Estimates from a network trained on simulations for known or invented materials (not calculations).

When LiAgIn2S4 (I-4) is calculated with ML-r2SCAN+rVV10, the estimated electronic band gap is 1.61 eV.
We ran ML-r²SCAN on SrYPdGa (P-1) and found that its plasma energy is 2.54 eV.
When Sn-terminated SrSnO₃(010) covered by RuAl(110) is calculated with ML-r2SCAN+rVV10 with HSE06 band edges, the Schottky barrier to the conduction band is 0.66 eV.
We ran ML-HSE06 + spin-orbit coupling on the In₀.₈₁₂₅Ga₀.₁₈₇₅As₀.₁₈₇₅P₀.₆₈₇₅Sb₀.₁₂₅/ZnTe₀.₇₅S₀.₂₅ heterojunction, (001) orientation, at the in-plane lattice constant of ZnS₀.₂₅Te₀.₇₅ (remark: this method failed a lab check) and found that its CBM of ZnS₀.₂₅Te₀.₇₅ relative to In₀.₈₁₂₅Ga₀.₁₈₇₅As₀.₁₈₇₅P₀.₆₈₇₅Sb₀.₁₂₅ is 0.83 eV.